Machine-learning estimates for possibly hypothetical materials (not calculations)

crystal & symmetry & system & theory & heat of solution from its element [eV] \\
\hline
lanthanum & No. 194 & single indium impurity atom & ML-r2SCAN meta-GGA & -1.21 \\